Neural-network predictions for materials that may not exist (not simulated directly).

[an ML model of a dielectric-dependent hybrid + spin-orbit coupling] interface of PbZrO₃ with KTaₓNb₁₋ₓO₃ (x = 0.5), pseudomorphic on Ba₀.₅Sr₀.₅Hf₀.₂₅Sn₀.₇₅O₃(001) (remark: this method failed a lab check): valence band discontinuity ΔE_v (positive if higher in PbZrO₃) = 0.7 eV
[ML-HSE06 + spin-orbit coupling] CdS0.8125Se0.1875/In0.625Al0.3125Ga0.0625P on GaAs(001) (remark: this method failed a lab check): conduction band discontinuity ΔE_c (positive if higher in In₀.₆₂₅Al₀.₃₁₂₅Ga₀.₀₆₂₅P) = 0.9 eV
[ML-HSE06] CoCuHgGeS₄ (I-4, #82): enthalpy of formation = -0.4 eV per atom
[ML-r²SCAN] amorphous SiO2/HfO2 with an oxide layer of 75% Yb and 25% Rb (remark: a learned potential made the glass; this method failed a lab check; the HfO2 is largely crystalline): V_t shift = -0.76 V